P6/mmm TaB2 (0001)/I4_1/a ZrGeO4 (001) interface
functional: ML-r²SCAN+rVV10
remark: this method failed a lab check
work of separation: 2.73 J/m²

Pm-3n V3Sn (100)/Im-3m Ta (110) interface
functional: ML-r²SCAN+rVV10
remark: this method failed a lab check
work of separation: 4.39 J/m²

Pnma P2O5 (100)/Fm-3m TaN (100) interface
functional: ML-r²SCAN+rVV10
remark: this method failed a lab check
work of separation: 0.65 J/m²

F-43m BeS (110)/F-43m BN (100) interface
functional: ML-r²SCAN+rVV10
remark: this method failed a lab check
work of separation: 1.42 J/m²

Cmcm InPO4 (011)/P2_1/m ZrTe3 (001) interface
functional: ML-r²SCAN+rVV10
remark: this method failed a lab check
work of separation: 0.29 J/m²

Fm-3m InTe(111) on Pm-3m LaAlO3(110)
functional: ML-r²SCAN+rVV10
remark: this method failed a lab check
work of separation: 0.62 J/m²

R-3c LaCuO3(10-14) on I-42d CdSnAs2(110)
functional: ML-r²SCAN+rVV10
remark: this method failed a lab check
work of separation: 1.87 J/m²

I41md TaAs(001) on I4/mmm Bi2O2Se(101)
functional: ML-r²SCAN+rVV10
remark: this method failed a lab check
work of separation: 2.89 J/m²

Cmcm HfSi2 (001)/P4_2/n Nb3Si (100) interface
functional: ML-r²SCAN+rVV10
remark: this method failed a lab check
work of separation: 3.73 J/m²

I-43m Ca4Al6O13 (100)/I4/mcm Ba3TiS5 (001) interface
functional: ML-r²SCAN+rVV10
remark: this method failed a lab check
work of separation: 1.16 J/m²

P4/mbm Mo3B2(201) on Pnma SrTa2O6(101)
functional: ML-r²SCAN+rVV10
remark: this method failed a lab check
work of separation: 1.25 J/m²

Fd-3m Ge(100) on P63/mcm Mn5Ge3(10-10)
functional: ML-r²SCAN+rVV10
remark: this method failed a lab check
work of separation: 2.11 J/m²